Surrogate-model predictions (not simulated directly)

We ran ML-r²SCAN+rVV10 on MgTe3Zr [R-3, rhombohedral] and found that its cohesive energy with spin-orbit coupling is 3.86 eV/atom.
When Ir4RhZn [R-3m, rhombohedral] is calculated with ML-r²SCAN, the cohesive energy with spin-orbit coupling is 5.46 eV/atom.